Re2Te4As2SeS2 [P3m1] was studied in ML-r2SCAN+rVV10 and r2SCAN, where its summed IR intensity ΣI_IR equals 1486 km/mol.